Estimates, from a fitted model

Columns: ML-estimated energy gap [eV]; ML-estimated atomic volume Ω [Å^3]; ML-estimated total thermal conductivity [W/(m K)]; ML-estimated formation energy [eV atom⁻¹]
CoNiC3S2O5, 3.05 15.7 3.42 -0.9
NbO0.89Rb0.2Cs0.8, 1.33 24 1.60 -1.3
SrMgSO [P63mc, hexagonal], 4.22 18.9 3.87 -2.6
TaN0.5Br0.5O, 1.05 15.8 5.5 -2.0
Li2ZrSeO6 [R3], 4.15 10.5 3.66 -2.2
RbCrTe3O8, 2.69 16.2 1.18 -1.5
Ga1.1Cu0.5Se2.5, 1.36 23 2.80 -0.59
Al6Te10Pb, 1.69 32 0.94 -0.61
KTl2PbCl5, 3.26 30 0.358 -1.4
RbNa5Te3, 2.45 34 1.59 -1.1
LiBaAlCl6, 7.52 26 1.01 -2.3
Rb2SnCl5.6I0.4, 3.41 30 0.68 -1.7
Ba3Gd2(AsS4)4, 2.57 26 0.92 -1.2
ZrO1.8Se0.2, 3.83 12.4 4.56 -3.6
Sr3Nb2CuO9, 2.49 12.7 2.21 -2.9
Ca2YbSb2PS9, 1.82 24 0.88 -1.2